A fitted model's guesses for real and hypothetical materials (not simulated directly)

non-crystalline Ba0.45Si0.28Ta0.18Sr0.09Ox by ML-r2SCAN with HSE06's shift (remark: a learned potential made the glass; this method failed a lab check) → predicted optical band gap Eg from the Tauc plot 5.40 eV